Machine-learning estimates, not calculations

formula & functional & work of separation per unit area [J/m2] \\
\hline
YB$_2$(10$\bar{1}$1) [P6/mmm] deposited on TbMg(110) [Pm$\bar{3}$m] & surrogate r²SCAN+rVV10 & 2.1 \\
Fm-3m SrTe(100) on Fm-3m NaBr(100) & surrogate r²SCAN+rVV10 & 0.2 \\